Calculated results with some random noise added

[approximate r2SCAN] HfSiO4 in I41/amd, interstitial Cu carrying total charge +1, zircon-type: energy barrier for diffusion (excluding formation) (along [0 0 1]) = 0.26 eV
[approximate r2SCAN] Co in P63/mmc, F(i), hcp: rate-limiting migration barrier (in all three dimensions) = 0.86 eV
[approximate HSE06] θ-Al2O3, -2 state of the C_O–V_O complex (remark: At the highest saddle the closed shell isn't the lowest electronic state): rate-limiting migration barrier (along [0 1 0]) = 3.96 eV
[approximate r2SCAN] bulk 2H-MoS2, Cl interstitial with charge +1: migration barrier (within the (0 0 1) plane) = 0.04 eV
[approximate HSE06] In2O3 in Ia-3, Zn_In–V_In pair carrying total charge -4, bixbyite (remark: The guest and the vacancy have formal charges of one sign, so they may repel, and be kept together only by the definition): kinetic barrier to long-range diffusion (in all three dimensions) = 1.63 eV
[approximate r2SCAN] quartz-type GeO2, diffusing Au interstitials with charge +1: kinetic barrier to long-range diffusion (along [0 0 1]) = 1 eV
[approximate HSE06] LiTaO3 in R3c, interstitially diffusing Sb in the +3 charge state, rhombohedral: migration barrier (within the (0 0 1) plane) = 3.99 eV
[approximate r2SCAN] HfZrO4 in Pc, interstitially diffusing Mn, q = +3, ordered ferroelectric, unpaired electrons: 4: diffusion barrier (along [1 0 0]) = 1.94 eV
[approximate r2SCAN] Ir, vacancy-assisted Cr on Ir sites (with V_Ir), fcc: migration enthalpy (in all three dimensions) = 2.47 eV
[approximate HSE06] AlN in P63mc, C_int^-2, wurtzite (remark: In r2SCAN a form with the displaced host atom further from the guest, or the host further rearranged, lies up to 0.1 eV below the lowest compact form): activation energy for migration (in all three dimensions) = 1.42 eV
[approximate r2SCAN] fluorite-type NiSi2, Al_Ni with a neighbouring V_Ni (remark: In r2SCAN the search met a form with two or more host atoms on other elements' sites, 3.2 eV under the path's top): energy barrier for diffusion (excluding formation) (in all three dimensions) = 3.35 eV
[approximate HSE06] α-quartz SiO2, interstitially diffusing Hf in charge state +2 (remark: The lowest form's or the saddle's largest moves, in the smaller cell and then in HSE06, add up to over 0.8 Å, so HSE06's value is less sure; At the highest saddle the closed shell isn't the lowest electronic state): energy barrier for diffusion (excluding formation) (along [0 0 1]) = 1.33 eV